A fitted model's guesses for real and hypothetical materials:

1. cubic TiMg in Pm-3m: ML-DFT (r2SCAN) reflectance at 450 nm 57.8 %